About these data: all values are estimated by a machine-learned model of the named method and are neither calculated nor measured. Some random noise has been added.

Going by ML-estimated r²SCAN+rVV10, the film-substrate work of separation (including relaxation, with the impurity remaining on the surface where it is more stable) for CoAl(110) bonded to Ta-terminated tungsten carbide-type TaN(10$\bar{1}$1) with 4.4e14 atoms/cm² of nitrogen in between (remark: this method has passed no lab check, and failed one on pairs that react) should be 3.2 J/m^2.
As for the Ru(0001)/Ta$_{2}$O$_{5}$(100) interface after the addition of 3/4 ML of chlorine (remark: this method failed a lab check: a work of adhesion's change between two substrates), the interfacial work of separation with ML-estimated r²SCAN+rVV10 comes out at 0.6 J/m^2.
If you need the interfacial work of separation (both surfaces relaxed, impurity retained by the one that binds it more strongly) for Pb(001) in contact with B-terminated NbB$_{2}$(0001) across an interface containing 6.0 atoms of magnesium per square nanometre (remark: not checked against measurements), ML-estimated r2SCAN gives 0.7 J/m^2.
Checked the ML-estimated r²SCAN+rVV10 relaxed interfacial work of separation for a layer of Ni(001) on a substrate of tetragonal zirconia-type ZrO$_{2}$(101) with nitrogen at an areal density of 9.9 nm^-2 sandwiched between them (remark: this method failed a lab check: a work of adhesion's change between two substrates) and got 0.78 J/m^2.
In this work, the relaxed work of separation (cost per unit area of detaching the film, with the impurity on the more favourable face) for Ca-terminated CaSnO$_{3}$(010) covered first with 1.2e15 atoms/cm² of silicon and then with Ag(111) (remark: this method failed a lab check: a work of adhesion's change between two substrates) at the ML-estimated r²SCAN+rVV10 level is 1.6 J/m^2.
The predicted impurity-modified work of separation for a layer of CuAu(101) on a substrate of YOF(0001) with magnesium at 0.89 monolayer coverage sandwiched between them (remark: this method failed a lab check: a work of adhesion's change between two substrates), using ML-estimated r²SCAN+rVV10, is 0.94 J/m^2.
If ML-estimated r2SCAN is used for an overlayer of Ir(111) on OsB$_{2}$(210) with 8.8 carbon atoms per square nanometre at the buried interface (remark: not checked against measurements), the resulting work of separation (relaxed, with the impurity staying on whichever surface gives the lower energy) is about 2.8 J/m^2.
The work of separation (relaxed, with the impurity staying on whichever surface gives the lower energy) for an overlayer of Cu(111) on Ti$_{2}$N(111) with an amount of chlorine equivalent to 0.18 ML at the buried interface (remark: not checked against measurements), according to ML-estimated r2SCAN, is 0.46 J/m^2.
